Machine-learning estimates for real and hypothetical materials:

ordered Ba₀.₅Ca₀.₅P₂ [C2] by ML-HSE06+D3 (remark: without LO-TO splitting) => top zone-centre optical mode 452 cm^-1